Properties predicted by machine learning for known or invented materials (not simulated directly)

Task: estimate the ML-r2SCAN+rVV10 result for the Tl2PdAs4C6S2 (011) surface (P-1).
Answer: E_vac − E_VBM 5.16 eV

Q: What does ML-DFT-r2SCAN give for the RaSi6ON8 (010) surface (Imm2)?
A: The E_vac − E_VBM is 5.42 eV.

Task: estimate the ML-DFT-r2SCAN result for the (100) surface of TlLaTe4 (P4/nbm).
Answer: E_vac − E_VBM 4.75 eV

Task: estimate the ML-DFT-r2SCAN result for the (110) surface of CsB3O5 (P212121).
Answer: E_vac − E_VBM 5.32 eV

Task: estimate the ML-DFT-r2SCAN result for the (11-24) surface of CaCuTe (P63/mmc).
Answer: E_vac − E_VBM 3.63 eV

Q: What does ML-r2SCAN+rVV10 give for the (110) surface of Lu2SnS4 (Fd-3m)?
A: The E_vac − E_VBM is 4.95 eV.

Task: estimate the ML-r2SCAN+rVV10 result for the (100) surface of KBiS2 (Fd-3m).
Answer: E_vac − E_VBM 4.73 eV

Q: What does ML-DFT-r2SCAN give for the ThNb2O7 (100) surface (Cmcm)?
A: The E_vac − E_VBM is 6.99 eV.